This document contains no calculations or measurements, only machine-learned estimates of what each named method would give. Some random noise has been added.

For the E_bind (neutral pair from neutral constituents, isolated defects minus complex) for the Si-Fe pair (Si_La–Fe_La) in A-lanthana, the ML-predicted HSE06 value is 1.4 eV.
The ML-predicted HSE06 binding energy (positive if they attract) (between neutral defects) for Ta on In's site next to interstitial Al in zinc-blende InP (F-43m) is 0.8 eV.
The table lists the ML-predicted HSE06 binding energy (positive if they attract) (between neutral defects) for Br on N's site next to Pd on Ga's site in wurtzite GaN (P63mc) as 2.13 eV.
Question: For a defect pair of Ni substituting for Ge and Bi substituting for O in α-quartz germanium(IV) oxide, what is the association energy (neutral pair from neutral constituents, positive if bound) in ML-predicted HSE06? Answer: 3.9 eV.
Based on ML-predicted HSE06, the binding energy of the complex (positive if bound) for neutral pair from neutral constituents for a C-for-O substitution next to an interstitial Cu atom (C_{O}–Cu_{i}) in rutile TiO2 (P4_2/mnm, tetragonal) is estimated at 1.9 eV.
The association energy (energy released on pairing, with all species neutral) obtained with ML-predicted HSE06 for WS$_2$ monolayer with the Cr_W substitutional defect sitting right next to the Cr_W substitutional defect is 1.0 eV.
At the ML-predicted HSE06 level, the association energy (energy cost of separating the pair) for neutral pair from neutral constituents for a vacancy of O next to a vacancy of O in ceria (CeO2) (Fm-3m) is 0.0 eV.
Applied to a pair made of a manganese atom occupying a tungsten lattice site and a fluorine atom occupying a selenium lattice site (Mn$_{\mathrm{W}}$–F$_{\mathrm{Se}}$) in 2H-tungsten diselenide, ML-predicted HSE06 gives the binding energy of the complex (neutral defects, > 0 is attractive) as 1.5 eV.
Note on a vacancy–N defect pair (V_{O}–N_{i}) in A-La2O3: binding energy (positive if they attract) (between neutral defects) with ML-predicted HSE06 is about 5.94 eV.
For reference, the ML-predicted HSE06 complex binding energy (neutral defects, > 0 is attractive) for the Co-Zn pair (Co_Cu–Zn_i) in cuprite dicopper oxide is about 1.6 eV.
In the case of Si occupying one Te site and the V_Mo defect in adjacent positions in the MoTe$_2$ monolayer lattice, the binding energy (drop in energy from two distant neutral defects to one neutral pair) from ML-predicted HSE06 is about 1.0 eV.
The ML-predicted HSE06 value of the binding energy (positive if they attract) (between neutral defects) for interstitial Au next to interstitial C in CuAu-I ordered InGaAs2 (P-4m2, an ordered alloy) is 1.13 eV.
For the binding energy (positive if they attract) (between neutral defects) for an oxygen vacancy complexed with scandium at an interstitial site (V_O–Sc_i) in A-lanthanum(III) oxide, the ML-predicted HSE06 value is 1.8 eV.
What does ML-predicted HSE06 give for the binding energy (positive if they attract) (between neutral defects) of C on N's site next to Nb on B's site in BN (F-43m)? 4.7 eV.
For the E_bind (positive means attraction) for neutral defects for the vacancy–bromine complex (v_{Ga}–Br_{O}) in beta-gallium(III) oxide (C2/m, No. 12), the ML-predicted HSE06 value is 5.3 eV.
